Predictions of a model fitted to DFT for real and hypothetical materials.

Calculations on Sr$_2$RhZn$_2$ [C2/m] with ML-r²SCAN yield a mean sound speed of 2.0 km/s.
With ML-r²SCAN, we obtain for CdSe [F-43m] a mean sound speed of 1.8 km/s.
With ML-r²SCAN, we obtain for Zn$_8$Co$_2$AgMo [Amm2] a mean sound speed of 2.6 km/s.
With ML-r2SCAN+rVV10, we obtain for La$_6$Se$_5$S [C2/m] a mean sound speed of 2.7 km/s.
Calculations on Hf$_3$TiN [Pm-3m] with ML-r²SCAN yield a mean sound speed of 3.2 km/s.
Calculations on ZrPa$_2$Cu$_6$Si$_4$W$_4$ [P6$_3$/mmc] with ML-r²SCAN yield a mean sound speed of 3.2 km/s.
With ML-r²SCAN, we obtain for AgHf2S4 [Fd-3m] a mean sound speed of 2.1 km/s.
With ML-r²SCAN, we obtain for Hf$_4$NbC$_3$N$_2$ [R-3m] a mean sound speed of 4.5 km/s.
With ML-r²SCAN, we obtain for Zr$_2$Ni$_2$In [P4/mbm] a mean sound speed of 3.2 km/s.
With ML-r²SCAN, we obtain for YScRuPt [P4mm] a mean sound speed of 2.8 km/s.
Calculations on Co$_5$MnO$_{12}$ [C2/m] with ML-r2SCAN+U+rVV10 yield a mean sound speed of 3.4 km/s.
With ML-r²SCAN, we obtain for La$_2$NiRhSn$_4$ [Amm2] a mean sound speed of 2.4 km/s.
Calculations on KReO$_4$ [Pnma] with ML-r²SCAN yield a mean sound speed of 1.6 km/s.
With ML-r²SCAN, we obtain for Ca$_5$Zn$_5$InGaSn$_3$ [P3m1] a mean sound speed of 3.0 km/s.
With ML-r²SCAN, we obtain for Mn$_4$ZnSnC$_2$ [P-6m2] a mean sound speed of 3.6 km/s.
Calculations on NdSc$_3$(AlO$_3$)$_4$ [P-1] with ML-r²SCAN yield a mean sound speed of 5.5 km/s.
Calculations on Sc$_2$Te$_2$Se$_2$O$_{13}$ [P-1] with ML-r²SCAN yield a mean sound speed of 2.9 km/s.
Calculations on Sc$_2$Si$_2$GeRu$_4$Se [R-3m] with ML-r²SCAN yield a mean sound speed of 3.7 km/s.
With ML-r²SCAN, we obtain for InCuZn [C2/m] a mean sound speed of 2.2 km/s.
Calculations on MgBeCu4Te6 [P21/m] with ML-r2SCAN+rVV10 yield a mean sound speed of 1.7 km/s.
With ML-r2SCAN+rVV10, we obtain for SrAg$_2$GeSe$_4$ [Fmm2] a mean sound speed of 1.9 km/s.
With ML-r²SCAN, we obtain for RhVCr$_2$B$_4$ [Amm2] a mean sound speed of 5.6 km/s.
Calculations on Ba$_2$FeGa$_8$ [P4/mmm] with ML-r²SCAN yield a mean sound speed of 2.6 km/s.
Calculations on KNdTeSe [R3m] with ML-HSE06 yield a mean sound speed of 2.3 km/s.